* hexagonal silicon nitride (10-10)/trigonal silica (01-11) interface, fit 2: ML-r2SCAN+rVV10 with HSE06 band edges valence offset (film less substrate) 2.1 eV
* rhombohedral KYS2 (0001)/monoclinic gallium oxide (100) interface: ML-r2SCAN+rVV10 with HSE06 band edges valence offset (film less substrate) 3.8 eV
* rhombohedral bismuth telluride (0001)/hexagonal calcium monophosphide (10-10) interface: ML-r2SCAN+rVV10 with HSE06 band edges valence offset (film less substrate) -0.7 eV
* cubic rubidium chloride (100)/cubic ruthenium ditelluride (100) interface: ML-r2SCAN+rVV10 with HSE06 band edges valence offset (film less substrate) -2.0 eV
* trigonal calcium iodide (0001)/rhombohedral RbLuSe2 (0001) interface: ML-r2SCAN+rVV10 with HSE06 band edges valence offset (film less substrate) -4.1 eV
* I41/a CaZnF4(001) on C2/m As2Te3(100): ML-r2SCAN+rVV10 with HSE06 band edges valence offset (film less substrate) -5.3 eV
* orthorhombic strontium pyrotantalate (010)/hexagonal thallium indium disulfide (10-12) interface: ML-r2SCAN+rVV10 with HSE06 band edges valence offset (film less substrate) -2.3 eV
* R-3m Ba3As2O8(0001) on I-42d MgGeP2(100): ML-r2SCAN+rVV10 with HSE06 band edges valence offset (film less substrate) -2.5 eV
* P4mm BaTiO3(110) on I-4 ZnGa2S4(100): ML-r2SCAN+rVV10 with HSE06 band edges valence offset (film less substrate) -0.4 eV
* F-43m ThNiSn(100) on I4/mmm Ba2ZnN2(001): ML-r2SCAN+rVV10 with HSE06 band edges valence offset (film less substrate) 0.4 eV
* tetragonal magnesium fluoride (101)/rhombohedral RbYS2 (10-14) interface: ML-r2SCAN+rVV10 with HSE06 band edges valence offset (film less substrate) -4.7 eV
* cubic lithium iodide (100)/monoclinic titanium trisulfide (001) interface: ML-r2SCAN+rVV10 with HSE06 band edges valence offset (film less substrate) -0.3 eV
* tetragonal strontium orthotitanate (110)/cubic zinc telluride (110) interface: ML-r2SCAN+rVV10 with HSE06 band edges valence offset (film less substrate) -2.5 eV
* monoclinic indium niobate (010)/cubic carbon (110) interface: ML-r2SCAN+rVV10 with HSE06 band edges valence offset (film less substrate) -2.2 eV
* hexagonal potassium antimonide (0001)/MgIn2C2 (10-11) [P-3m1] interface: ML-r2SCAN+rVV10 with HSE06 band edges valence offset (film less substrate) -0.2 eV
* R-3 MgTiO3(01-12) on Pmc21 ScAlN2(100) [wurtzite (11-20)], fit 2: ML-r2SCAN+rVV10 with HSE06 band edges valence offset (film less substrate) -2.0 eV
* cubic cadmium fluoride (111)/cubic germanium (111) interface: ML-r2SCAN+rVV10 with HSE06 band edges valence offset (film less substrate) -4.6 eV
* cubic sodium oxide (111)/rhombohedral strontium orthovanadate (0001) interface: ML-r2SCAN+rVV10 with HSE06 band edges valence offset (film less substrate) 1.6 eV
* monoclinic lithium orthotantalate (001)/cubic cadmium telluride (110) interface, fit 2: ML-r2SCAN+rVV10 with HSE06 band edges valence offset (film less substrate) -2.7 eV
* rhombohedral TlErS2 (0001)/monoclinic bismuth vanadate (010) interface: ML-r2SCAN+rVV10 with HSE06 band edges (remark: 4f levels left out) valence offset (film less substrate) 3.1 eV
* R-3m GeSb2Te4(0001) on Ia-3 Gd2O3(110): ML-r2SCAN+rVV10 with HSE06 band edges (remark: 4f levels left out) valence offset (film less substrate) 1.7 eV
* cubic potassium bromide (110)/tetragonal calcium peroxide (001) interface: ML-r2SCAN+rVV10 with HSE06 band edges valence offset (film less substrate) -0.3 eV
* P42/mnm MnF2(101) on Pna21 CdP2(100): ML-r2SCAN+rVV10 with HSE06 band edges valence offset (film less substrate) -1.7 eV
* cubic potassium fluoride (100)/hexagonal YCuO2 (11-22) interface: ML-r2SCAN+rVV10 with HSE06 band edges valence offset (film less substrate) -4.5 eV